Surrogate-model predictions

{"compound": "cubic YP(100)/face-centered cubic Al(100) stack", "method": "surrogate r²SCAN+rVV10", "work of separation [J/m²]": 1.13}
{"compound": "D03-ordered Fe₃Al(111)/AlB2-type YbSi₂(112̄1) stack", "method": "surrogate r²SCAN+rVV10", "work of separation [J/m²]": 3.31}
{"compound": "Im-3m Cr(110) on I-42m Cu2HgSiTe4(110)", "method": "surrogate r²SCAN+rVV10", "remark": "this method failed a lab check: work of separation", "work of separation [J/m²]": 2.13}
{"compound": "P-3m1 SiTe2(0001) on F-43m BAs(110)", "method": "surrogate r²SCAN+rVV10", "remark": "this method failed a lab check: work of separation", "work of separation [J/m²]": 0.49}
{"compound": "tetragonal TiAlN₂(110) [rock salt (100)]/tetragonal Cu₂ZnSiTe₄(001) stack", "method": "surrogate r²SCAN+rVV10", "remark": "this method failed a lab check: work of separation", "work of separation [J/m²]": 1.04}
{"compound": "I4/mcm Co2B(211) on Pnma IrGe(001)", "method": "surrogate r²SCAN+rVV10", "work of separation [J/m²]": 3.34}
{"compound": "monoclinic Ir₄Si₅(100)/trigonal SrMg₂N₂(0001) stack", "method": "surrogate r²SCAN+rVV10", "remark": "this method failed a lab check: work of separation", "work of separation [J/m²]": 2.51}
{"compound": "fcc Cu(100)/tetragonal ZrH₂(112) stack", "method": "surrogate r²SCAN+rVV10", "work of separation [J/m²]": 2.35}
{"compound": "R-3m MoB2(10-14) on Fd-3m PrPt2(100)", "method": "surrogate r²SCAN+rVV10", "work of separation [J/m²]": 3.05}
{"compound": "rhombohedral CuInO₂(011̄2)/tetragonal ZnF₂(110) stack", "method": "surrogate r²SCAN+rVV10", "work of separation [J/m²]": 0.72}
{"compound": "orthorhombic BiTi₈O₇(010)/orthorhombic BaZnF₄(110) stack", "method": "surrogate r²SCAN+rVV10", "remark": "this method failed a lab check: work of separation", "work of separation [J/m²]": 0.92}
{"compound": "cubic MgAu(100)/orthorhombic Ni₂Si(001) stack", "method": "surrogate r²SCAN+rVV10", "work of separation [J/m²]": 2.6}